Estimates, from a fitted model

# ML-estimated Hill shear modulus [GPa]; ML-estimated volume per atom [Å³]
Be0.85Al0.15, 117, 9.28
CsKI2, 5.6, 48.4
Ir2CS, 74, 13.44
N2.97Br0.03Al1.1O1.8, 21.7, 14.34
GeC (F-43m), 168, 11.87
YbFeMo (P63/mmc), 40.5, 17.81
Bi2Cd, 12.3, 29.5
NI3, 5.3, 36.8